Estimated by a model fitted to DFT

Cmcm LaRh(111) on P-3m1 La2O3(01-11) was studied in ML-estimated r2SCAN+rVV10 (remark: this method failed a lab check: work of separation), where its interface separation energy equals 0.97 J/m^2.
Within ML-estimated r2SCAN+rVV10, the P42/mnm CoF2(100)/Fd-3m Si(111) interface is found to have an interface separation energy of 1.78 J/m^2.
Within ML-estimated r2SCAN+rVV10, the I4/mmm In(001)/Pm-3m Ni3Si(110) interface is found to have an interface separation energy of 3.18 J/m^2.
Within ML-estimated r2SCAN+rVV10, the Im-3m W(110)/R-3m RbTmO2(10-14) interface (remark: this method failed a lab check: work of separation) is found to have an interface separation energy of 1.35 J/m^2.
Fm-3m CoSi2(111) on P-3m1 MgBr2(0001) was studied in ML-estimated r2SCAN+rVV10 (remark: this method failed a lab check: work of separation), where its interface separation energy equals 0.32 J/m^2.
Within ML-estimated r2SCAN+rVV10, the Pm-3m HoTl(111)/Pmc21 AlGaN2(110) [wurtzite (10-10)] interface (remark: this method failed a lab check: work of separation) is found to have an interface separation energy of 2.2 J/m^2.
Pm-3n Mo3Ga(100) on I4/mmm Ca4Bi2O(001) was studied in ML-estimated r2SCAN+rVV10 (remark: this method failed a lab check: work of separation), where its interface separation energy equals 2.08 J/m^2.
Within ML-estimated r2SCAN+rVV10, the Pm-3m YbHg(110)/Im-3m Mo(100) interface is found to have an interface separation energy of 2.74 J/m^2.